Properties predicted by machine learning for real and hypothetical materials

| Compound | Symmetry | Method | Result |
|---|---|---|---|
| Ti2MoAl | P4/mmm | ML-r²SCAN | ΔH<sub>f</sub> -0.35 eV atom⁻¹ |
| Fe3IrP8 | P2/m | ML-PBEsol | bulk resistivity at room temperature 42.0 micro-ohm cm |